Rough figures, taken from calculations and perturbed at random

* monoclinic ZrO2 (P21/c, No. 14), F–Hf complex (FO–HfZr): approximate HSE binding energy (positive if they attract) (F_O(0) + Hf_Zr(0) → F_O–Hf_Zr(0)) 0.25 eV
* diamond cubic Si (Fd-3m, No. 227), C–C complex (C(Si)–C(i)): approximate HSE binding energy (positive if they attract) (Fermi level at mid-gap) 1.68 eV
* Al2O3 (C2/m), Na migration by the interstitial mechanism, θ-phase, charge +1: approximate HSE migration barrier (along [0 1 0]) 0.52 eV
* indium gallium zinc oxide InGaZnO4 (P2/m, No. 10), Li–Si complex (LiZn–SiGa), chemically ordered alloy: approximate HSE binding energy (positive if they attract) (Fermi level at the valence band's top) 0.07 eV
* hafnium oxide HfO2 (Pca21, No. 29), H–O complex (H(i)–O(i)): approximate HSE transition level below conduction band (+2/+1) 5.22 eV
* low quartz (SiO2), P–P complex (PSi–PSi): approximate HSE binding energy (positive if they attract) (P_Si(+1) + P_Si(+1) → P_Si–P_Si(+2)) -1.03 eV
* GeO2 (P3121), Ru migration by the interstitial mechanism, α-quartz, charge +1, unpaired electrons: 3: approximate HSE migration barrier (along [0 0 1]) 0.03 eV
* 4H-SiC, C–Mg complex (CSi–MgSi): approximate HSE transition level above valence band (0/-1) 1.05 eV
* C (Fd-3m), Ge on C's site next to Mg on C's site: approximate HSE transition level above valence band (+1/0) 0.64 eV
* alpha-GaN, Li–H complex (Li(Ga)–H(i)): approximate HSE transition level below conduction band (0/-1) 2.42 eV
* bixbyite In2O3 (Ia-3, No. 206), C–N complex (CO–NO): approximate HSE binding energy (positive if they attract) (Fermi level at the conduction band's bottom) 2.46 eV